1. CrB-structured VB (111) with a CuAu (101) overlayer: ML-r2SCAN+rVV10 (remark: this method failed a lab check) contact angle 0 degrees
2. Ti(0001) on HfGeO4(001) (scheelite structure): ML-r2SCAN+rVV10 (remark: this method failed a lab check) contact angle 60 degrees
3. anti-CdI2-structured Ta2C (0001) with a Ni (111) overlayer: ML-r2SCAN+rVV10 (remark: this method failed a lab check) contact angle 1 degrees
4. B-type pentoxide-structured Ta2O5 (110) with a Nb (110) overlayer: ML-r2SCAN+rVV10 (remark: this method failed a lab check) contact angle 104 degrees
5. Cr(110) on Ga-ended Ti2GaC(0001) (211 MAX structure): ML-r2SCAN+rVV10 (remark: this method failed a lab check) contact angle 82 degrees
6. NiAl(110) on KTaO3(110) (cubic perovskite structure): ML-r2SCAN+rVV10 (remark: this method failed a lab check) contact angle 123 degrees
7. Sn(100) on WO3(001) (monoclinic tungsten trioxide structure): ML-r2SCAN+rVV10 (remark: this method failed a lab check) contact angle 90 degrees
8. Pb-terminated tetragonal perovskite-structured PbTiO3 (100) with a Ti (0001) overlayer: ML-r2SCAN+rVV10 (remark: this method failed a lab check) contact angle 100 degrees
9. Sn-terminated 211 MAX-structured Zr2SnC (0001) with a CoAl (110) overlayer: ML-r2SCAN+rVV10 (remark: this method failed a lab check) contact angle 88 degrees
10. rhombohedral MoB2-structured MoB2 (01−12) with an Ag (111) overlayer: ML-r2SCAN+rVV10 (remark: this method failed a lab check) contact angle 20 degrees
11. orthorhombic perovskite-structured LaInO3 (100) with a Li (110) overlayer: ML-r2SCAN+rVV10 (remark: this method failed a lab check) contact angle 0 degrees
12. Sn-terminated 211 MAX-structured Ti2SnC (0001) with a Ni (111) overlayer: ML-r2SCAN+rVV10 (remark: this method failed a lab check) contact angle 72 degrees
13. TaN (001) (rock salt type) with a K (110) overlayer: ML-r2SCAN+rVV10 (remark: this method failed a lab check) contact angle 0 degrees
14. Tl(0001) on CeO2(111) (fluorite structure): ML-r2SCAN+rVV10 (remark: this method failed a lab check) contact angle 63 degrees
15. Al-terminated 211 MAX-structured Ti2AlC (0001) with a Tl (0001) overlayer: ML-r2SCAN+rVV10 (remark: this method failed a lab check) contact angle 0 degrees
16. Pt(111) on VSi2(11−21) (C40 structure): ML-r2SCAN+rVV10 (remark: this method failed a lab check) contact angle 0 degrees
17. MnP-structured PtSi (011) with an In (101) overlayer: ML-r2SCAN+rVV10 (remark: this method failed a lab check) contact angle 0 degrees
18. Mn5Si3-structured Ti5Si3 (10−10) with a Cd (0001) overlayer: ML-r2SCAN+rVV10 (remark: this method failed a lab check) contact angle 0 degrees
19. N-terminated ε-Fe2N-structured Ta2N (0001) with a Ni (111) overlayer: ML-r2SCAN+rVV10 (remark: this method failed a lab check) contact angle 82 degrees
20. sinoite-structured Si2N2O (110) with a Tl (0001) overlayer: ML-r2SCAN+rVV10 (remark: this method failed a lab check) contact angle 26 degrees
21. Al-terminated 211 MAX-structured Nb2AlC (0001) with an Ag (111) overlayer: ML-r2SCAN+rVV10 (remark: this method failed a lab check) contact angle 1 degrees
22. monoclinic tungsten trioxide-structured WO3 (001) with a Sb (0001) overlayer: ML-r2SCAN+rVV10 (remark: this method failed a lab check) contact angle 69 degrees
23. rutile-structured MgF2 (100) with a Rh (111) overlayer: ML-r2SCAN+rVV10 (remark: this method failed a lab check) contact angle 147 degrees
24. CrB-structured YSi (010) with an Ag (111) overlayer: ML-r2SCAN+rVV10 (remark: this method failed a lab check) contact angle 60 degrees